formula	space group	functional	predicted energy band gap [eV]
RbSbSe	Pnma, #62	ML-GW (G0W0@HSE06)	2.3
La₃TiO₄Cl₅	Pnma, #62	ML-DFT-HSE06	4.8
KUH₂I₈	P1̄, #2	ML-DFT-HSE06	2.0
Sr₁₅PdGe₁₆O₄₈	I4mm, #107	ML-DFT-HSE06	2.0
copper rubidium telluride CuRb₃Te₃	R3̄m, #166	ML-DFT-HSE06	0.9
NiSnSe₂F	P4/nmm, #129	ML-DFT-HSE06	0.0
barium aluminum oxide Ba₄Al₆O₁₃	I4̄3m, #217	ML-DFT-HSE06	4.7
cobalt tantalum telluride Co₂TaTe₃	P2₁/m, #11	ML-DFT-HSE06	0.0